Machine-learning estimates, not calculations

{"formula": "monoclinic Pt6Si5(001) with a cubic Co2MnSi(111) overlayer", "xc": "ML-estimated r²SCAN+rVV10", "work of separation [J/m2]": 4.3}
{"formula": "chalcopyrite AgAlTe2(101) with a tetragonal Y2BiO2(103) overlayer", "xc": "ML-estimated r²SCAN+rVV10", "remark": "this method failed a lab check: work of separation", "work of separation [J/m2]": 0.6}
{"formula": "spinel MgSc2S4(110) with an orthorhombic GdAlO3(100) overlayer", "xc": "ML-estimated r²SCAN+rVV10", "work of separation [J/m2]": 1.2}
{"formula": "hexagonal WS2(0001) with an orthorhombic Y4C5(010) overlayer", "xc": "ML-estimated r²SCAN+rVV10", "remark": "this method failed a lab check: work of separation", "work of separation [J/m2]": 1}
{"formula": "orthorhombic BaPdS2(010) with a tetragonal Sn(101) overlayer", "xc": "ML-estimated r²SCAN+rVV10", "remark": "this method failed a lab check: work of separation", "work of separation [J/m2]": 0.8}
{"formula": "rhombohedral TlSbTe2(11-20) with a cubic LuS(100) overlayer", "xc": "ML-estimated r²SCAN+rVV10", "remark": "this method failed a lab check: work of separation", "work of separation [J/m2]": 1}
{"formula": "monoclinic TaSe3(001) with an orthorhombic Pd7Se4(100) overlayer", "xc": "ML-estimated r²SCAN+rVV10", "work of separation [J/m2]": 1.2}
{"formula": "orthorhombic FeP2(001) with a CsCl-type LiTl(110) overlayer", "xc": "ML-estimated r²SCAN+rVV10", "remark": "this method failed a lab check: work of separation", "work of separation [J/m2]": 1.9}
{"formula": "tetragonal BaTiO3(100) with a rutile RuO2(100) overlayer", "xc": "ML-estimated r²SCAN+rVV10", "remark": "this method failed a lab check: work of separation", "work of separation [J/m2]": 1}
{"formula": "Zr(0001) on B-ended W2B(001) (CuAl2 structure)", "xc": "ML-estimated r²SCAN+rVV10", "remark": "this method has passed no lab check, and failed one on pairs that react", "work of separation [J/m2]": 4.7}
{"formula": "cubic GeTe(111) with a rhombohedral InSe(0001) overlayer", "xc": "ML-estimated r²SCAN+rVV10", "work of separation [J/m2]": 0.4}
{"formula": "Fm-3m Cu(110) on P3121 BiPO4(0001)", "xc": "ML-estimated r²SCAN+rVV10", "remark": "this method failed a lab check: work of separation", "work of separation [J/m2]": 1.1}
{"formula": "Pm-3m LiTl(110) on Pm-3m SrTiO3(110)", "xc": "ML-estimated r²SCAN+rVV10", "remark": "this method failed a lab check: work of separation", "work of separation [J/m2]": 1}
{"formula": "anti-PbCl2-type Cs2S(001) with a γ′-Cu3Al(021) overlayer", "xc": "ML-estimated r²SCAN+rVV10", "remark": "this method failed a lab check: work of separation", "work of separation [J/m2]": 0.8}
{"formula": "A15 Nb3Te(110) with a cubic PdCu3(110) overlayer", "xc": "ML-estimated r²SCAN+rVV10", "work of separation [J/m2]": 4.4}
{"formula": "rock-salt NaH(100) with a tetragonal CuAl2(101) overlayer", "xc": "ML-estimated r²SCAN+rVV10", "remark": "this method failed a lab check: work of separation", "work of separation [J/m2]": 0.6}